Estimated by a model fitted to DFT

Q: What does ML-predicted HSE06 give for Mg on In's site next to interstitial Cr in bixbyite In2O3?
A: The binding energy when E_F lies at mid-gap is 1.88 eV.

Task: estimate the ML-predicted HSE06 result for substitutional Sn on the Ga site next to substitutional Re on the Ga site in zinc-blende GaP.
Answer: binding energy (positive if they attract) (Re_Ga(+2) + Sn_Ga(+1) → Re_Ga–Sn_Ga(+3)) -0.6 eV